# Approximate values from a learned model for real and hypothetical materials

Task: estimate the ML-r2SCAN with spin–orbit coupling result for RbMnO4 (Pnma).
Answer: r2SCAN band gap with spin-orbit coupling 2.24 eV